Formula & Symmetry & Case & Functional & Remark & Result \\
\hline
Ca2MgS3 & P-3m1 & substitutional Cl on the S site (ClS), at the allowed chemical potentials that minimize its formation energy & ML-r²SCAN with HSE06 band edges & further charges may be stable & formation energy with Fermi level in mid gap -0.85 eV \\
NiSb2 on InGaP2(110) & - & - & ML-r²SCAN with HSE06 band edges & this method failed a lab check & electron barrier 0.99 eV \\